Estimates, from a fitted model

For each compound: ML-estimated cell parameter c [nm]; ML-estimated total thermal conductivity [W/(m K)]
ErP$_{4}$Ru$_{6}$ [P$\bar{6}$m2] | 0.3471 14.7
Fe$_{0.9}$B$_{1.1}$O$_{3}$ [R$\bar{3}$c] | 1.302 17.3
CoAgF$_{6}$ [R$\bar{3}$] | 1.279 2.02
MnPt$_{0.6}$Pd$_{4.4}$P [P4/mmm] | 0.738 20.3
KCaO [I4/mmm] | 1.350 47.8
K$_{2}$Pd$_{12}$As$_{7}$ [P$\bar{6}$] | 0.3941 10.7
SbS [P$\bar{3}$m1] | 1.604 1.27
Sr$_{0.9}$W$_{0.1}$Ge$_{2}$ [P6/mmm] | 0.772 3.85
AlCO$_{3}$F [P$\bar{6}$2c] | 0.880 4.88
CaRuPb [P$\bar{6}$2m] | 0.550 7.6
LaBe$_{2}$PN$_{4}$ [I$\bar{4}$2m] | 0.712 8.5
Ni$_{1.68}$Ru$_{1.33}$Se$_{0.198}$P$_{0.792}$ [I$\bar{4}$] | 0.3966 4.99
Zn$_{3}$Sb$_{0.94}$P$_{1.06}$ [P4$_{2}$/nmc] | 1.003 2.74
NdLa$_{2}$ClO$_{4}$ [P4/mmm] | 1.050 2.40
Co$_{1.032}$Ta$_{0.4}$Nb$_{2.6}$S$_{6}$ [P6$_{3}$22] | 1.238 3.45
BaIn$_{2}$Pb$_{2}$ [P4/nmm] | 1.126 16.3